formula  symmetry  theory  wavelength of the reflectance dip [nm]
Al2Cr2Pd7Ru2W2  Pmmm, #47  ML-r2SCAN meta-GGA  495
Dy4HgSe2  R-3m, #166  ML-r²SCAN+rVV10  446
Mg5Sc3Cu30SbPt2  Immm, #71  ML-r2SCAN meta-GGA  470
Sc6GaBi2  I4/mmm, #139  ML-r2SCAN meta-GGA  518
YSc3Cu2  Pmc2_1, #26  ML-r2SCAN meta-GGA  446
Sb3Nb2Cu  P2_1/m, #11  ML-r2SCAN meta-GGA  534
W2NiSe5  Cmcm  ML-r²SCAN+rVV10  504
ScPtCuSn  F-43m, #216  ML-r2SCAN meta-GGA  408
CuBi2Se  C2/m, #12  ML-r2SCAN meta-GGA  535
Li3Ca4Pr3Ga7Cu3  C2/m  ML-r2SCAN meta-GGA  492
Nb4W3Cr  P-6m2, #187  ML-r2SCAN meta-GGA  449
SrAl2Si2  P6_3/mmc, #194  ML-r2SCAN meta-GGA  574
Sc4Ni2PtSn  R-3m  ML-r2SCAN meta-GGA  546
SnAc3N2  P4/m, #83  ML-r2SCAN meta-GGA  556
La2Pd4ZnAu3  P-4m2  ML-r2SCAN meta-GGA  514
Ba2Au3Ga  Imm2  ML-r2SCAN meta-GGA  475
Ca4AuBi  P2_1/m, #11  ML-r2SCAN meta-GGA  524
Ta2Rh2RuOZn2  P-4m2, #115  ML-r2SCAN meta-GGA  551
MnZn6Cu4Pd7  P4/mmm, #123  ML-r2SCAN meta-GGA  460
MgCa3Y2  P4/mmm  ML-r2SCAN meta-GGA  452
Mg9InGa2  P4/mmm  ML-r2SCAN meta-GGA  531
YAg2Ge2  I4/mmm  ML-r2SCAN meta-GGA  495
Sr2RuAgC  P4/mmm, #123  ML-r2SCAN meta-GGA  507
Mn5Co6Sb  Immm, #71  ML-r2SCAN meta-GGA  709
Rh5Pt6Cu  Immm, #71  ML-r2SCAN meta-GGA  449
Ca2IrZn3Ge4  P-4m2, #115  ML-r2SCAN meta-GGA  495
Tm3InO  Pm-3m, #221  ML-r2SCAN meta-GGA  507
Ca2Ag2Al15  Cmcm, #63  ML-r2SCAN meta-GGA  545
V6GeSe5  C2/m, #12  ML-r2SCAN meta-GGA  543
Ba3SrV3Si10  R-3m  ML-r2SCAN meta-GGA  516
Y3In4Ag4Pd  R3, #146  ML-r2SCAN meta-GGA  445
CsSr2Br4  Imma, #74  ML-r²SCAN+rVV10  586